Values estimated by a neural network for possibly hypothetical materials (not first-principles results)

I4/mmm Ba2HfS4(001) on P-3m1 Nd2O3(0001)
functional: ML-r2SCAN+rVV10 with HSE06 band edges
remark: 4f levels left out
band offset VBM(Ba2HfS4) − VBM(Nd2O3): 1.10 eV

amorphous Si–Hf–Al–O–N (15.9 at.% Si, 13.2 at.% Hf, 9.7 at.% Al, 37.9 at.% O and 23.2 at.% N)
functional: ML-r2SCAN+rVV10
remark: a learned potential made the glass
mass density: 5.52 g/cm^3

Sr6ZrSn2O12 in P4/mmm
functional: ML-r2SCAN and HSE06
ion-clamped dielectric constant: 3.56

CrFeP5 in P4/mmm
functional: ML-r2SCAN
predicted band gap E_g: 0.00 eV

CoGa2 in Fddd, (301)-oriented surface
functional: ML-r2SCAN
work function Φ: 4.49 eV

CaHg2MgTe4 in I-42m, (001)-oriented surface
functional: ML-r2SCAN+rVV10
ionization potential: 5.89 eV

cubic Ge(100) covered by tetragonal Ta2B(101)
functional: ML-r2SCAN+rVV10 with HSE06 band edges
remark: this method failed a lab check
n-type Schottky barrier height: 0.56 eV

Zr3TeO in Pm-3m
functional: ML-r2SCAN
elastic shear modulus: 38.0 GPa

Ca2MgBiSb in P2_1/m, evaluated at temperature T = 300 K
functional: ML-r2SCAN+rVV10
κ_lat without phonon-isotope scattering: 1.48 W/m-K

Cu(001) in contact with LaGaO3(100)
functional: ML-r2SCAN+rVV10 with HSE06 band edges
n-type Schottky barrier height: 1.97 eV

amorphous SbTe (atomic ratio Sb:Te = 9:91)
functional: ML-r2SCAN with HSE06's shift
remark: a learned potential made the glass; this method failed a lab check
predicted Tauc optical gap: 0.45 eV

CsLuTe2 in P6_3/mmc
functional: ML-r2SCAN+rVV10
bulk modulus K: 32.9 GPa

Fm-3m LiF(100) on Pnma MoO3(100)
functional: ML-r2SCAN+rVV10 with HSE06 band edges
band offset VBM(LiF) − VBM(MoO3): 0.36 eV

SnZrO4 in P2/c, (010)-oriented surface
functional: ML-r2SCAN+rVV10
ionization potential: 7.39 eV

BaNi6P4 in I4/mmm
functional: ML-r2SCAN
intraband plasma frequency: 4.10 eV

CuZn(110) on N-ended Ti3AlN(001) (antiperovskite structure)
functional: ML-r2SCAN+rVV10
remark: this method failed a lab check
separation work: 2.44 J/m²

BiIn2Se4 in I4/m
functional: ML-G0W0 with spin-orbit coupling
predicted band gap E_g: 2.10 eV

Rb2NaFeCl6 in Fm-3m
functional: ML-r2SCAN+U+rVV10
CBM effective mass: 7.9 m₀

LiK2GdP2O8 in C2/c, (100) surface
functional: ML-r2SCAN+U
ionization potential: 5.26 eV

ZrPt3/ZnO(10-10)
functional: ML-r2SCAN
energy per unit interface area: 0.54 J/m²

ScGaS3 in P21/m, at 300 K
functional: ML-r2SCAN+rVV10
κ_lat without phonon-isotope scattering: 6.0 W/m-K

Fe4B6O13 in P-1
functional: ML-r2SCAN
predicted band gap E_g: 0.99 eV

SrCo2Sb2 in I4/mmm
functional: ML-r2SCAN
predicted band gap E_g: 0.00 eV

SrCe3Cr2Ru2O12 in P1, (1-10)-oriented surface
functional: ML-r2SCAN
specific surface energy: 1.44 J/m²